According to ML-r2SCAN+rVV10, a-Hf–Si–Zr–O (22 at.% Hf, 8.3 at.% Si, 3 at.% Zr and 66.7 at.% O) (remark: a learned potential made the glass) has a density ρ of 7.27 g/cm3. According to ML-r2SCAN+rVV10, a-In–W–O (18.5 at.% In, 13.4 at.% W and 68.1 at.% O) (remark: a learned potential made the glass) has a density ρ of 6.66 g/cm3. According to ML-DFT-r2SCAN, amorphous Si51B45Nb4 (remark: a learned potential made the glass) has a density ρ of 4.28 g/cm3. At the ML-r2SCAN+rVV10 level, a-TiSbTe (atomic ratio Ti:Sb:Te = 36:11:53) (remark: a learned potential made the glass) shows a density ρ of 5.37 g/cm3. At the ML-r2SCAN+rVV10 level, a-Al–Ti–Hf–La–O (28.1 at.% Al, 4.6 at.% Ti, 3.1 at.% Hf, 2.7 at.% La and 61.5 at.% O) (remark: a learned potential made the glass) shows a density ρ of 4.23 g/cm3. According to ML-r2SCAN+rVV10, a-Al–Si–B–O–N (21.9 at.% Al, 10.4 at.% Si, 7.6 at.% B, 50.5 at.% O and 9.6 at.% N) (remark: a learned potential made the glass) has a density ρ of 2.75 g/cm3. At the ML-r2SCAN+rVV10 level, a-Te–W–O (19.4 at.% Te, 10.4 at.% W and 70.1 at.% O) (remark: a learned potential made the glass) shows a density ρ of 5.96 g/cm3. At the ML-r2SCAN+rVV10 level, a-Hf–Mg–La–Al–O–N (28.4 at.% Hf, 7.1 at.% Mg, 5.3 at.% La, 3.5 at.% Al, 12.8 at.% O and 42.9 at.% N) (remark: a learned potential made the glass) shows a density ρ of 8.31 g/cm3. According to ML-r2SCAN+rVV10, a-Ta–Ti–Ge–O (14.5 at.% Ta, 12.1 at.% Ti, 4.3 at.% Ge and 69.1 at.% O) (remark: a learned potential made the glass) has a density ρ of 5.89 g/cm3. At the ML-r2SCAN+rVV10 level, a-Ti–Te–O (18 at.% Ti, 15.3 at.% Te and 66.7 at.% O) (remark: a learned potential made the glass) shows a density ρ of 4.71 g/cm3. According to ML-r2SCAN+rVV10, amorphous Zr75Si21Zn4 oxide (remark: a learned potential made the glass) has a density ρ of 4.84 g/cm3. According to ML-r2SCAN+rVV10, a-Nb–Ti–Sn–O (15.4 at.% Nb, 11.1 at.% Ti, 4.3 at.% Sn and 69.2 at.% O) (remark: a learned potential made the glass) has a density ρ of 4.53 g/cm3. At the ML-DFT-r2SCAN level, ZrCuPt metallic glass (atomic ratio Zr:Cu:Pt = 48:34:18) (remark: a learned potential made the glass) shows a density ρ of 9.36 g/cm3. At the ML-r2SCAN+rVV10 level, a-SnGeTeSe (atomic ratio Sn:Ge:Te:Se = 4:21:56:19) (remark: a learned potential made the glass) shows a density ρ of 5.23 g/cm3. At the ML-r2SCAN+rVV10 level, amorphous Si53Ti27Y20 oxide (remark: a learned potential made the glass) shows a density ρ of 3.30 g/cm3. At the ML-r2SCAN+rVV10 level, amorphous Ga38Ta29Ti18Si15 oxide (remark: a learned potential made the glass) shows a density ρ of 5.30 g/cm3. At the ML-r2SCAN+rVV10 level, a-GeSiSe (atomic ratio Ge:Si:Se = 35:35:30) (remark: a learned potential made the glass) shows a density ρ of 4.06 g/cm3. At the ML-r2SCAN+rVV10 level, a-GeSbSeS (atomic ratio Ge:Sb:Se:S = 39:19:16:26) (remark: a learned potential made the glass) shows a density ρ of 4.55 g/cm3. According to ML-r2SCAN+rVV10, a-SiSeS (atomic ratio Si:Se:S = 24:55:21) (remark: a learned potential made the glass) has a density ρ of 3.10 g/cm3. At the ML-r2SCAN+rVV10 level, a-Ti–Zr–Al–Si–O (19 at.% Ti, 8.8 at.% Zr, 3 at.% Al, 3 at.% Si and 66.2 at.% O) (remark: a learned potential made the glass) shows a density ρ of 4.15 g/cm3. At the ML-r2SCAN+rVV10 level, amorphous Se76Ge24 oxide (remark: a learned potential made the glass) shows a density ρ of 4.14 g/cm3. According to ML-DFT-r2SCAN, a-CoCuSiB (atomic ratio Co:Cu:Si:B = 37:11:17:35) (remark: a learned potential made the glass) has a density ρ of 6.74 g/cm3. According to ML-r2SCAN+rVV10, amorphous Ta93Al7 oxynitride with 79% N (remark: a learned potential made the glass) has a density ρ of 9.29 g/cm3. According to ML-r2SCAN+rVV10, a-La–Zr–Ti–Lu–O (15.7 at.% La, 9.5 at.% Zr, 7.7 at.% Ti, 3.7 at.% Lu and 63.4 at.% O) (remark: a learned potential made the glass) has a density ρ of 5.92 g/cm3. According to ML-r2SCAN+rVV10, amorphous In47Si32Zn21 oxide (remark: a learned potential made the glass) has a density ρ of 5.15 g/cm3. At the ML-r2SCAN+rVV10 level, a-Mg–Al–Si–P–O (20.3 at.% Mg, 11.2 at.% Al, 6.6 at.% Si, 3.3 at.% P and 58.6 at.% O) (remark: a learned potential made the glass) shows a density ρ of 2.91 g/cm3. At the ML-r2SCAN+rVV10 level, a-Ta–Bi–Nb–Si–O (14.9 at.% Ta, 9.8 at.% Bi, 5.1 at.% Nb, 1.9 at.% Si and 68.4 at.% O) (remark: a learned potential made the glass) shows a density ρ of 7.16 g/cm3. At the ML-r2SCAN+rVV10 level, amorphous Hf85Si10Lu5 oxynitride with 50% N (remark: a learned potential made the glass) shows a density ρ of 9.49 g/cm3. At the ML-r2SCAN+rVV10 level, a-Ti–Al–Ta–O (15.7 at.% Ti, 14.3 at.% Al, 4.9 at.% Ta and 65.1 at.% O) (remark: a learned potential made the glass) shows a density ρ of 4.44 g/cm3. At the ML-r2SCAN+rVV10 level, a-NbTeSe (atomic ratio Nb:Te:Se = 13:13:74) (remark: a learned potential made the glass) shows a density ρ of 4.62 g/cm3. At the ML-r2SCAN+rVV10 level, amorphous Zr63Bi22Ti15 oxide (remark: a learned potential made the glass) shows a density ρ of 6.09 g/cm3. According to ML-r2SCAN+rVV10, amorphous Sb67Ga33 oxide (remark: a learned potential made the glass) has a density ρ of 5.71 g/cm3.